None of the values below was calculated or measured; each is a machine-learned estimate of what the named method would yield. Some random noise has been added.

Note that the surrogate HSE06 interstitial-to-cluster binding energy for an interstitial F atom held at a vacancy decorated with one Sb on adjacent substitutional sites in Si (remark: all defects neutral) is 2.5 eV.
Within surrogate HSE06, the total neutral-cluster binding energy for the vacancy-dopant cluster AlP2V in silicon comes to 4.8 eV.
Using surrogate HSE06, we find that the neutral binding energy (referenced to the two isolated neutral defects, positive if pairing is favoured) for Au at an interstitial site and Ni substituting for Ge side by side in Ge is 1.7 eV.
For a monovacancy with three S and one N substituted in its first shell in Si, the total association energy (energy released when the vacancy and all dopants come together, all species neutral) expected from surrogate HSE06 is about 10.8 eV.
We report the surrogate HSE06 incremental interstitial binding energy for a complex of one vacancy and one N on adjoining lattice sites in germanium with a single Ru interstitial attached (remark: all defects neutral) as 3.8 eV.
Entry for one Zr atom in an interstitial position added to a vacant site bordered by four Sb in substitutional positions in germanium: surrogate HSE06 interstitial detachment energy (cost of moving the added interstitial far from the cluster, all species neutral) = 1.9 eV.
Going by surrogate HSE06, the interstitial-to-cluster binding energy for the defect in Ge (Fd-3m) made by adding the Ti interstitial to a cluster of four B substituted next to a vacancy (remark: all defects neutral) should be about 4.1 eV.
Within surrogate HSE06, the pairwise binding energy for a complex of an interstitial B atom and O occupying one Ge site at nearest-neighbour separation in SiGe, ordered as zinc blende (the real alloy is random) (remark: all defects neutral) comes to about 4.4 eV.
Using surrogate HSE06, we find that the pair binding strength (energy by which the neutral pair lies below its separate neutral constituents) for Li substituting for Ge in the first coordination shell of the Pt_i defect in SiGe, ordered as zinc blende (the real alloy is random) is 4.2 eV.
Q: What is the surrogate HSE06 overall cluster binding energy (all species neutral, positive when more stable than the fully separated parts) for the vacancy-centred CS3V cluster in germanium? A: about 6.83 eV.
For the nearest-neighbour configuration of one S atom in an interstitial position and O occupying one Si site in SiGe, ordered as zinc blende (the real alloy is random), the neutral complex binding energy expected from surrogate HSE06 is 2.68 eV.
